A fitted model's guesses for materials that may not exist (not first-principles results):

## Ti2O (space group P-3m1)
ML-r2SCAN+rVV10 results
mean linear thermal expansion at 300 K: 7.4 ppm/K

## Sb (space group Fm-3m)
ML-DFT-r2SCAN results
mean linear thermal expansion at 300 K: 17.8 ppm/K

## CrSn (space group I4_1/amd)
ML-DFT-r2SCAN results
mean linear thermal expansion at 300 K: 19.4 ppm/K

## La3Mn4Fe6Ge3Pd9 (space group Cm)
ML-DFT-r2SCAN results
mean linear thermal expansion at 300 K: 13.2 ppm/K

## GaAl2Nb3O12 (space group C2)
ML-r2SCAN, quasi-harmonic to first order results
mean linear thermal expansion at 300 K by r2SCAN: 5.0 10⁻⁶/K

## V5In3Fe2B6 (space group I4/mcm)
ML-r2SCAN, quasi-harmonic to first order results
mean linear thermal expansion at 300 K by r2SCAN: 9.4 10⁻⁶/K

## K2NiMnS4 (space group Fddd)
ML-r2SCAN+rVV10, quasi-harmonic to first order results
mean linear thermal expansion at 300 K by r2SCAN: 23.2 10⁻⁶/K

## Cs2Mg2Be3Ga4S12 (space group P-1)
ML-r2SCAN, quasi-harmonic to first order results
mean linear thermal expansion at 300 K by r2SCAN: 13.1 10⁻⁶/K

## MgNiGe (space group Pnma)
ML-DFT-r2SCAN results
mean linear thermal expansion at 300 K: 14.9 ppm/K

## Mg2MoO4 (space group Fd-3m)
ML-r2SCAN, quasi-harmonic to first order results
mean linear thermal expansion at 300 K by r2SCAN: 5.0 10⁻⁶/K

## Ni3Ge (space group P4/mmm)
ML-r2SCAN, quasi-harmonic to first order results
mean linear thermal expansion at 300 K by r2SCAN: 12.0 10⁻⁶/K

## RuGe2 (space group Amm2)
ML-r2SCAN, quasi-harmonic to first order results
mean linear thermal expansion at 300 K by r2SCAN: 8.6 10⁻⁶/K

## La3Zn11 (space group P-4m2)
ML-r2SCAN, quasi-harmonic to first order results
mean linear thermal expansion at 300 K by r2SCAN: 16.9 10⁻⁶/K

## Y8InSe4 (space group I4/m)
ML-DFT-r2SCAN results
mean linear thermal expansion at 300 K: 10.8 ppm/K

## MnIn7NiMo21Se45 (space group P3m1)
ML-r2SCAN+rVV10, quasi-harmonic to first order results
mean linear thermal expansion at 300 K by r2SCAN: 8.2 10⁻⁶/K

## ZrSn2 (space group Fd-3m)
ML-r2SCAN, quasi-harmonic to first order results
mean linear thermal expansion at 300 K by r2SCAN: 12.2 10⁻⁶/K